Estimates for ideal, clean interfaces

Crystal  Theory  Remark  Work of separation [J/m²]
I4/mmm In(001) on Pm-3m ZrRu(111)  ML-r2SCAN+rVV10  -  3.5
cubic Mo3Si (100)/cubic Ar (100) junction  ML-r2SCAN+rVV10  this method failed a lab check: work of separation  0.2
P63/mmc Hf(10-10) on Fm-3m NdS(100)  ML-r2SCAN+rVV10  -  1.82
β-gallia-structured Ga2O3 (100) with a TiAl (101) overlayer  ML-r2SCAN+rVV10  this method failed a lab check: a work of adhesion's change between two substrates  1.29
P42/nmc ZrO2(001) on R-3c LaAlO3(01-12)  ML-r2SCAN+rVV10  -  1.38
ferroelectric orthorhombic ZrO2 (110)/hexagonal MgTe (11-20) junction  ML-r2SCAN+rVV10  -  0.93
hexagonal Ho (10-10)/tetragonal LaOCl (001) junction  ML-r2SCAN+rVV10  this method failed a lab check: work of separation  0.57
α-cristobalite-structured SiO2 (111) with a CuZn (110) overlayer  ML-r2SCAN+rVV10  this method failed a lab check: a work of adhesion's change between two substrates  0.58